Estimates, from a fitted model

Columns: ML-estimated band gap [eV]; ML-estimated melting temperature [K]; ML-estimated thermal conductivity [W/(m K)]; ML-estimated Debye temperature Θ_D [K]
CsV1.98AlSbHRh0.02O9: 2.18 1321 1.69 380
Cs4Hg0.94HPb0.06Se4O0.5: 1.55 743 0.372 112
Cs2AgBi0.47Sb0.53Br6: 2.14 810 0.333 138
CoCd2O3: 1.94 1503 4.16 351
Ba0.6Sr0.4Au2S2: 2.34 1279 0.70 142
CsCrSe2: 1.34 1305 1.38 216
La2CoOs0.01Ru0.99O6: 0.40 1838 2.53 353
Cs2S7Zn6: 3.66 1421 1.62 255
I-4 Cd0.25Hg0.75Ga2Se4: 1.96 1183 1.23 209
Yb2Zn0.98Cd0.02O4: 4.28 2276 4.31 384
Ba0.7Ca0.3TiO3: 3.40 1831 2.80 459
In7Sb3As4: 0.13 945 7.6 223
Sr3N2: 0.99 1527 2.41 292
AsPTe3: 0.78 662 0.81 175
Cu1.75Ag0.2Zn1.1Sn0.96Se4: 1.02 1092 2.33 243
BaFe1.99Mn0.01As2: 0.29 1553 2.47 294